BaGe on SiGe(110) | ML-r²SCAN with HSE06 band edges (remark: this method failed a lab check) | Φ_Bn: 0.73 eV
Mo3Os on ZnS(001) | ML-r²SCAN with HSE06 band edges (remark: this method failed a lab check) | Φ_Bn: 1.23 eV
InGaAs₂(110) covered by WIr₃ | ML-r²SCAN with HSE06 band edges (remark: this method failed a lab check) | Φ_Bn: -0.20 eV
HfNi2Ga on β-Ga2O3(010) | ML-r²SCAN with HSE06 band edges (remark: this method failed a lab check) | Φ_Bn: 0.22 eV